Co3Ge (I4/mmm) / ML-r2SCAN, quasi-harmonic to first order / mean linear thermal expansion coefficient at 300 K from r2SCAN: 13 ppm/K
BiCe3Te2 (Immm) / ML-r2SCAN, quasi-harmonic to first order / mean linear thermal expansion coefficient at 300 K from r2SCAN: 12 ppm/K
Y2Mg2N3 (C2/m) / ML-r2SCAN, quasi-harmonic to first order / mean linear thermal expansion coefficient at 300 K from r2SCAN: 9 ppm/K
K2TiAs2 (Ibam) / ML-r2SCAN / average linear thermal expansivity at T = 300 K: 20 ppm/K
AlTi6O3 (P-1) / ML-r2SCAN, quasi-harmonic to first order / mean linear thermal expansion coefficient at 300 K from r2SCAN: 8 ppm/K
AlSi (P-62c) / ML-r2SCAN / average linear thermal expansivity at T = 300 K: 10 ppm/K
Zn2Ta2O7 (Fd-3m) / ML-r2SCAN, quasi-harmonic to first order / mean linear thermal expansion coefficient at 300 K from r2SCAN: 10 ppm/K
SrGd2O4 (Pnma) / ML-r2SCAN / average linear thermal expansivity at T = 300 K: 11 ppm/K
Pr2Ti2O7 (Fd-3m) / ML-r2SCAN, quasi-harmonic to first order / mean linear thermal expansion coefficient at 300 K from r2SCAN: 13 ppm/K
Zr2InC (C2/m) / ML-r2SCAN, quasi-harmonic to first order / mean linear thermal expansion coefficient at 300 K from r2SCAN: 7 ppm/K
AgIn2AsTe2 (I-4m2) / ML-r2SCAN+rVV10 / average linear thermal expansivity at T = 300 K: 5 ppm/K
Pr3Al10Fe4Si6 (Amm2) / ML-r2SCAN, quasi-harmonic to first order / mean linear thermal expansion coefficient at 300 K from r2SCAN: 11 ppm/K
Li3Th2Sb2P3 (F-43m) / ML-r2SCAN / average linear thermal expansivity at T = 300 K: 13 ppm/K
Ni5Pd3O8 (P4/mmm) / ML-r2SCAN, quasi-harmonic to first order / mean linear thermal expansion coefficient at 300 K from r2SCAN: 6 ppm/K
Sc2GaO4 (Fd-3m) / ML-r2SCAN, quasi-harmonic to first order / mean linear thermal expansion coefficient at 300 K from r2SCAN: 9 ppm/K
Dy3AlIn3CuHS7 (P-1) / ML-r2SCAN / average linear thermal expansivity at T = 300 K: 16 ppm/K
GdFe3CoB (P6/mmm) / ML-r2SCAN+rVV10 / average linear thermal expansivity at T = 300 K: 10 ppm/K
Rb4Sn2Se3SO2 (C2/m) / ML-r2SCAN+rVV10, quasi-harmonic to first order / mean linear thermal expansion coefficient at 300 K from r2SCAN: 25 ppm/K
Mg3WO6 (R-3) / ML-r2SCAN+U / average linear thermal expansivity at T = 300 K: 10 ppm/K
ZnSeO3 (Pnma) / ML-r2SCAN, quasi-harmonic to first order / mean linear thermal expansion coefficient at 300 K from r2SCAN: 16 ppm/K
CuSc2InS4 (P-3) / ML-r2SCAN, quasi-harmonic to first order / mean linear thermal expansion coefficient at 300 K from r2SCAN: 18 ppm/K
ZrMoC2 (R-3m) / ML-r2SCAN, quasi-harmonic to first order / mean linear thermal expansion coefficient at 300 K from r2SCAN: 7 ppm/K
Sc3B4N (R-3m) / ML-r2SCAN, quasi-harmonic to first order / mean linear thermal expansion coefficient at 300 K from r2SCAN: 7 ppm/K
TaCrC2 (P2/m) / ML-r2SCAN, quasi-harmonic to first order / mean linear thermal expansion coefficient at 300 K from r2SCAN: 5 ppm/K
V3Ni (Pm-3n) / ML-r2SCAN / average linear thermal expansivity at T = 300 K: 7 ppm/K
La7TaBi8 (Pmma) / ML-r2SCAN / average linear thermal expansivity at T = 300 K: 11 ppm/K
Te2SO6 (C2) / ML-r2SCAN+rVV10 / average linear thermal expansivity at T = 300 K: 17 ppm/K
VCu3 (P63/mmc) / ML-r2SCAN, quasi-harmonic to first order / mean linear thermal expansion coefficient at 300 K from r2SCAN: 14 ppm/K
RuSc15 (Pm-3m) / ML-r2SCAN / average linear thermal expansivity at T = 300 K: 10 ppm/K
Sc3TaO7 (C2221) / ML-r2SCAN / average linear thermal expansivity at T = 300 K: 5 ppm/K
Mg2TaAl2ZnNi2 (I41/amd) / ML-r2SCAN, quasi-harmonic to first order / mean linear thermal expansion coefficient at 300 K from r2SCAN: 12 ppm/K
BaBiSe3 (P212121) / ML-r2SCAN / average linear thermal expansivity at T = 300 K: 19 ppm/K